# Surrogate-model predictions for possibly hypothetical materials (not simulated directly)

Compound & Space group & Functional & Estimated band gap [eV] \\
\hline
ordered Ba$_{0.5}$Sr$_{0.5}$Pd & Pmc2$_1$ & ML-r²SCAN & 0.00 \\